A fitted model's guesses for possibly hypothetical materials.

Within ML-r²SCAN+D3, a-S₀.₅₅Te₀.₂₄Ti₀.₁₆Sb₀.₀₅ (remark: a learned potential made the glass) is found to have an E_form of -0.37 eV per atom.
the Ca₅Au₂/6H-SiC (0001̄) contact was studied in ML-r²SCAN with HSE06 band edges (remark: this method failed a lab check), where its Schottky barrier Φn equals 1.94 eV.